Estimates for ideal, clean interfaces

- TaC(100)/CuAlTe2(110) interface: ML-r2SCAN+rVV10 (remark: this method failed a lab check: work of separation) work of separation W_sep 0.8 J/m^2